Surrogate-model predictions

ML-predicted HSE06 hybrid DFT predicts that a La dopant on a Hf site complexed with an As dopant on a Hf site in monoclinic hafnia has an E_bind ((As_Hf-La_Hf)⁴⁻ from As_Hf³⁻ + La_Hf⁻, > 0 is attractive) of -0.19 eV.